Estimated by a model fitted to DFT

- Ca(111)/Gd3BiO3(001) junction: ML-predicted r²SCAN+rVV10 (remark: this method failed a lab check: work of separation) work of separation per unit area 1.71 J m-2
- As2Te3(001)/Ba2PCl(01-12) junction: ML-predicted r²SCAN+rVV10 work of separation per unit area 0.58 J m-2